Machine-learning estimates, not calculations

Q: What does surrogate HSE06 give for interstitial Fe diffusion in titanium(IV) oxide (TiO2) in #136 (rutile, charge state 0)?
A: The migration barrier is 0.69 eV.